These calculated values have been blurred a little, so none is exact

approximate HSE06 predicts that the Ga_Hf-N_O pair in HfZrO4 [Pc] (an ordered alloy) (remark: Ga_Hf–N_O(+6) may not be converged; the host may rearrange around Ga_Hf(+1); the host may rearrange around N_O(+5); N_O(+5) may not be converged) has a binding energy (attraction positive) for Ga_Hf(+1) + N_O(+5) → Ga_Hf–N_O(+6) of 2.11 eV.

approximate r2SCAN predicts that Cu atom at an interstitial site in charge state +1 in hafnon, HfSiO4 has a migration barrier (along [0 0 1]) of 0.06 eV.

approximate HSE06 predicts that Zn substituting for Ga immediately neighbouring Ca at a site normally held by Ga in wurtzite GaN (remark: the host may rearrange around Ca_Ga–Zn_Ga(+1)) has a fixed-charge binding energy (q = +1) of 0.9 eV.

approximate HSE06 gives Mg on Hf's site next to Mg on Hf's site in monoclinic HfO2 [P21/c] (remark: the host may rearrange around Mg_Hf–Mg_Hf(0)) a neutral-state association energy of 0.74 eV.

approximate HSE06 predicts that Si on In's site next to interstitial O in bixbyite In2O3 has a binding energy (positive if they attract) (Si_In(+1) + O_i(+2) → Si_In–O_i(+3)) of 0.06 eV.

approximate HSE06 gives Sn on the Ga sublattice adjacent to a vacancy on the In sublattice in InGaZnO4 [P2/m] (an ordered alloy) (remark: Sn_Ga–v_In(-1) can rearrange into a lower defect; Sn_Ga–v_In can rearrange into a lower defect) a complex binding energy, Sn_Ga(+1) + v_In(-2) → Sn_Ga–v_In(-1) of 0.68 eV.

approximate HSE06 predicts that Ni(i) in charge state 0 in wurtzite AlN has a migration barrier (within the (0 0 1) plane) of 1.11 eV.

approximate HSE06 predicts that the nearest-neighbour pair of S at a site normally held by O and one S atom in place of a host O atom in β-Ga2O3 has a binding energy (positive if they attract) (S_O(0) + S_O(+2) → S_O–S_O(+2)) of 0.87 eV.

approximate HSE06 gives one N atom in place of a host O atom as a nearest neighbour of P substituting for Si in zircon, ZrSiO4 (remark: N_O–P_Si(+6) may not be converged; N_O–P_Si(+5) may not be converged; the host may rearrange around N_O–P_Si(+5)) a +6/+5 thermodynamic level (from VBM) of 1.32 eV.

approximate HSE06 gives the C_O substitutional defect paired with the Y-on-Al substitution at nearest-neighbour distance in alpha-Al2O3 (remark: C_O–Y_Al(+6) may not be converged; the host may rearrange around C_O–Y_Al(+6); C_O(+6) may not be converged) an energy released by the reaction C_O(+6) + Y_Al(0) → C_O–Y_Al(+6) of 0.7 eV.

approximate HSE06 predicts that the P_Si substitutional defect in the first coordination shell of one P atom in place of a host Si atom in 4H-SiC has a binding energy (positive if they attract) (between neutral defects) of 0.16 eV.

approximate HSE06 predicts that Si on C's site next to a vacancy of C in diamond has a binding energy (positive if they attract) (Si_C(0) + v_C(-1) → Si_C–v_C(-1)) of 5.71 eV.

approximate HSE06 gives B on the Si site paired with B replacing a Si atom in c-Si a binding energy for E_F pinned at the conduction band's bottom of -0.93 eV.

approximate HSE06 predicts that one Sc atom in place of a host Zr atom as a nearest neighbour of Nb on the Zr sublattice in monoclinic ZrO2 has a thermodynamic charge transition level (-1/-2) from the valence band of 4.82 eV.